Read every value below as a machine-learned estimate of what the stated method would give, not as a calculation or measurement. Some random noise has been added.

When a film of Sn(100) on Hf-ended SrHfO3(101) (orthorhombic perovskite type) with O impurities at 6.0e14 cm⁻² at the interface (remark: this method failed a lab check: a work of adhesion's change between two substrates) is treated with surrogate r2SCAN+rVV10, the relaxed work of separation (impurity left on the energetically preferred surface) is 1.21 J/m2.
When the Ti(0001)/Ga-ended Ti2GaC(0001) (211 MAX type) boundary decorated with a sheet density of 1.2e15 S atoms per cm² (remark: this method has passed no lab check, and failed one on pairs that react) is treated with surrogate r2SCAN+rVV10, the work of separation is 1.27 J/m2.
For Ag(111) in contact with B-ended HfB2(0001) (aluminium diboride type) across an interface containing 5.0e14 atoms/cm² of Cl (remark: this method has passed no lab check, and failed one on pairs that react), surrogate r2SCAN+rVV10 gives the interfacial work of separation (both surfaces relaxed, impurity retained by the one that binds it more strongly) as 1.0 J/m2.
With the surrogate r²SCAN functional, the relaxed work of adhesion for the Cu(111)/BaO-ended BaZrO3(001) (cubic perovskite type) junction incorporating B at an areal density of 2.8 nm^-2 (remark: not checked against measurements) works out to 1.86 J/m2.
What does surrogate r²SCAN give for the relaxed separation work (lower of the values for leaving the impurity on the film or on the substrate) of Mo-ended Mo2B(001) (CuAl2 type) covered first with a sheet density of 1.1e15 Mg atoms per cm² and then with Mo(110) (remark: not checked against measurements)? 2.75 J/m2.
The surrogate r2SCAN+rVV10 prediction for the relaxed film-substrate work of separation of Sn(100)/YB6(111) (calcium hexaboride type) with 4.3 S atoms per square nanometre between film and substrate (remark: this method has passed no lab check, and failed one on pairs that react) is about 0.4 J/m2.
Within the surrogate r²SCAN approximation, the relaxed interfacial work of separation for a film of Al(111) on Nb-ended NbB2(0001) (aluminium diboride type) with 1.7e14 O atoms per square centimetre at the interface (remark: not checked against measurements) takes the value 3.1 J/m2.
Surrogate r²SCAN interfacial work of separation for the Pb(111)-on-MgO(110) (rock salt type) interface carrying 6.7 O atoms per square nanometre (remark: not checked against measurements): 0.94 J/m2.
The surrogate r²SCAN value of the separation energy per unit area (after relaxation, impurity kept on the side that minimizes the energy) for TaN-ended Ta2N(10-11) (ε-Fe2N type) coated with Ba(110), with Cl at 7.8 atoms per nm² at the boundary (remark: not checked against measurements) is 0.78 J/m2.
For Bi(0001) on W-ended W2B(001) (CuAl2 type) with H at an areal density of 8.1 nm^-2 between them (remark: not checked against measurements), the interfacial work of separation (both surfaces relaxed, impurity retained by the one that binds it more strongly) expected from surrogate r²SCAN is 1.1 J/m2.
If surrogate r2SCAN+rVV10 is used for the Ga(010)/W2C(111) (ζ-Fe2N type) interface after the addition of an amount of Mn equivalent to 1.29 ML (remark: this method has passed no lab check, and failed one on pairs that react), the resulting work of separation is 4.52 J/m2.
This section concerns the Al3Sc(111)/SiC(11-20) (4H structure) junction incorporating 0.62 ML of N (remark: not checked against measurements), whose relaxed work of adhesion in surrogate r²SCAN is 2.2 J/m2.
For a system consisting of Pt(111) bonded to Pt-ended PtCoO2(0001) (delafossite type) with Zr at 0.57 monolayer coverage in between (remark: this method has passed no lab check, and failed one on pairs that react), the surrogate r2SCAN+rVV10 work of separation (relaxed, with the impurity staying on whichever surface gives the lower energy) is about 6.0 J/m2.
Going by surrogate r2SCAN+rVV10, the work of separation (relaxed, with the impurity staying on whichever surface gives the lower energy) for Sb(0001) on TiSi2(001) (C54 structure) with 11.7 atoms of S per square nanometre where the two meet (remark: this method has passed no lab check, and failed one on pairs that react) should be about 0.5 J/m2.
